Estimated by a model fitted to DFT

| crystal | theory | remark | ideal work of separation [J m-2] |
|---|---|---|---|
| R3m NiS(10-11) on C2/c Nb2O5(100) | estimated r2SCAN+rVV10 | this method failed a lab check: work of separation | 0.9 |
| Immm Ti3B4(001) on P63/mmc Cd(10-10) | estimated r2SCAN+rVV10 | - | 2.4 |
| Pm-3m TiRu(110)/R-3m RbLaO2(0001) interface | estimated r2SCAN+rVV10 | this method failed a lab check: work of separation | 0.5 |
| Pna2_1 ZnSiN2(010)/Pmc2_1 InGaN2(010) [wurtzite (10-10)] interface | estimated r2SCAN+rVV10 | - | 2.1 |